Estimates, from a fitted model

# ML-estimated static permittivity; ML-estimated volume per atom [Å^3]; ML-estimated enthalpy of formation ΔH_f [eV/atom]; ML-estimated electronic permittivity
ZrRe2O9 | 12.4 16.6 -2.17 3.8
WGd$_3$O$_6$Br$_3$ | 17.1 16.5 -2.94 4.6
Na$_{0.05}$K$_{0.95}$NO$_3$ | 4.77 15.5 -1.03 2.1
ErCo2O5 [Pbam] | 15.4 10.6 -2.10 6.4
Ca2TbAsO6 | 14.6 12.9 -3.03 3.5
C$_{12}$H$_4$Cl$_2$I$_2$O$_2$S$_4$ | 4.75 16.5 0.06 3.9
BeAlGeHO5 | 7.1 9.1 -2.52 2.9
Na3Sm(VO4)2 | 10.0 14.2 -2.68 3.3
InNdS$_3$ | 21.0 22 -1.55 7.6
Mg$_{0.82}$Zn$_{0.18}$SiN$_2$ | 9.4 10.7 -1.34 4.0
Mg$_4$Sb$_2$O$_9$ | 9.1 10.8 -2.50 3.2
LuYO$_3$ | 16.9 14.0 -3.92 3.7
AgSr0.8Zn0.2AsO4 | 10.7 14.3 -1.79 3.3
Nb$_2$CaSr$_3$O$_9$ [P-3m1] | 37.5 13.9 -3.25 4.2
FeCu2TaO6 | 22.8 10.9 -1.82 5.6
In$_3$O$_{12}$ScSmTb$_3$ | 16.6 13.6 -3.11 3.9